amorphous W71Y23Si6 oxide was studied in ML-r2SCAN+rVV10 (remark: a learned potential made the glass), where its formation energy per atom equals -2.59 eV/atom.